Q: What does ML-HSE06 give for Ba4Fe2S4Cl5 (space group I4/m)?
A: The electronic polarisability is 52 Å³ per formula unit.